Machine-learning estimates, not calculations

| formula | case | theory | remark | result |
|---|---|---|---|---|
| silicon | complex of interstitial Fe and a Li_i interstitial | ML-predicted HSE06 | shallow levels aren't counted | E(+2/+1) − E_VBM 0.31 eV |
| wurtzite GaN | Hf on the Ga sublattice in the first coordination shell of P substituting for Ga | estimated HSE06 | shallow levels aren't counted | +3/+1 level, VBM-referenced 2.33 eV |